Approximate values: calculated results with some random noise added.

As for tantalum hopping between interstitial positions in polar orthorhombic HfO₂ (+5 charge state), the upper bound on the migration barrier in the (0 1 0) plane with approximate r²SCAN comes out at 2.80 eV.
System: boron hopping between interstitial positions in monoclinic HfO₂ (+3 charge state); functional: approximate r²SCAN; migration barrier ΔEm in all three dimensions (upper limit): about 3.52 eV.
Density functional theory with approximate r²SCAN puts the migration barrier ΔEm in all three dimensions (upper limit) for chromium hopping between interstitial positions in wurtzite BeO (+3 charge state, unpaired electrons: 3) at 2.2 eV.
We consider Nb migration by the vacancy mechanism in SnO2 (P42/mnm, rutile, on Sn's site, paired with a vacancy of Sn, charge -3), for which the approximate r²SCAN migration barrier ΔEm in all three dimensions (upper limit) is 4.68 eV.
Checked the approximate r²SCAN migration barrier ΔEm in all three dimensions (upper limit) for boron hopping between interstitial positions in orthorhombic N₂OSi₂ (-1 charge state) and got 3.77 eV.
